Learned estimates of DFT results for possibly hypothetical materials:

crystal; theory; remark; elastic modulus (E) [GPa]
a-Ni61Ta29Te10; ML-r2SCAN; "a learned potential made the glass; the modulus is about 15% above a fully relaxed glass's"; 113